Estimated by a model fitted to DFT

Crystal  Functional  Remark  Work of separation [J/m²]
La(001)/YTaO4(−111) (M′-fergusonite type) interface  ML-estimated r²SCAN+rVV10  this method failed a lab check: a work of adhesion's change between two substrates  1.3
RbErO2(10-14) [R-3m] grown on PbTi3O7(001) [P21/m]  ML-estimated r²SCAN+rVV10  -  1.6